Estimated by a model fitted to DFT

{"formula": "WSi2(110) (I4/mmm) covered by Bi3Se4(0001) (R-3m)", "xc": "ML-r²SCAN+rVV10", "work of separation W_sep [J/m2]": 1.5}
{"formula": "AlN(11-20) (P63mc) covered by CdP2(100) (Pna21)", "xc": "ML-r²SCAN+rVV10", "work of separation W_sep [J/m2]": 1}
{"formula": "YZn(110) (Pm-3m) covered by Tm(10-10) (P63/mmc)", "xc": "ML-r²SCAN+rVV10", "work of separation W_sep [J/m2]": 2.2}
{"formula": "MoC(10-10) (P-6m2) covered by YSi2(10-11) (P6/mmm)", "xc": "ML-r²SCAN+rVV10", "work of separation W_sep [J/m2]": 2.8}
{"formula": "P63/mmc TiSe(10-10) on Pm-3m ErMg(100)", "xc": "ML-r²SCAN+rVV10", "work of separation W_sep [J/m2]": 2}
{"formula": "TiAl(110) (P4/mmm) covered by Tc(10-11) (P63/mmc)", "xc": "ML-r²SCAN+rVV10", "work of separation W_sep [J/m2]": 4.8}
{"formula": "La(0001) (P63/mmc) covered by MnGa(001) (P4/mmm)", "xc": "ML-r²SCAN+rVV10", "work of separation W_sep [J/m2]": 2.7}
{"formula": "Cu2ZnSiTe4(001) (I-42m) covered by HgPo(110) (Fm-3m)", "xc": "ML-r²SCAN+rVV10", "remark": "this method failed a lab check: work of separation", "work of separation W_sep [J/m2]": 0.7}